# Neural-network predictions for real and hypothetical materials (not calculations)

Compound; Method; Remark; VBO (film − the substrate) [eV]
Nd2Hf2O7(110) (Fd-3m) with an AgBr(100) (Fm-3m) overlayer, lattice match 2; ML-r²SCAN+rVV10 with HSE06 band edges; 4f levels left out; 1.58
I41/a SrMoO4(112) on P42/mnm SnO2(100); ML-r²SCAN+rVV10 with HSE06 band edges; -; -0.22
Ba2OTe(001) (P4/nmm) with an OsP2(101) (Pnnm) overlayer; ML-r²SCAN+rVV10 with HSE06 band edges; -; 0.97
RbHoSe2(10-14) (R-3m) with an Al2O3(01-12) (R-3c) overlayer; ML-r²SCAN+rVV10 with HSE06 band edges; 4f levels left out; -2.96
Ga2O3(100) (C2/m) with a Bi2O2Se(101) (I4/mmm) overlayer; ML-r²SCAN+rVV10 with HSE06 band edges; -; 2.64
SnO(001) (P4/nmm) with a Ca3BiN(110) (Pm-3m) overlayer; ML-r²SCAN+rVV10 with HSE06 band edges; -; 0.78
TeO2(100) (P41212) with a SrGa4O7(100) (C2/c) overlayer; ML-r²SCAN+rVV10 with HSE06 band edges; -; -0.50
F-43m SiC(111)B on Cmce As(010); ML-r²SCAN+rVV10 with HSE06 band edges; -; -1.36
Cu2CdSiTe4(110) (I-42m) with a Sc2S3(001) (Fddd) overlayer; ML-r²SCAN+rVV10 with HSE06 band edges; -; -0.93
BaTe2(100) (I4/mcm) with a Zr3GeO8(001) (I-42m) overlayer; ML-r²SCAN+rVV10 with HSE06 band edges; -; -4.08
Cu2GeSe3(010) (Cc) with a BaMg2As2(0001) (P-3m1) overlayer, lattice match 2; ML-r²SCAN+rVV10 with HSE06 band edges; -; -0.30
Fm-3m CaF2(110) on C2/c Bi2Se3O10(100); ML-r²SCAN+rVV10 with HSE06 band edges; -; -1.23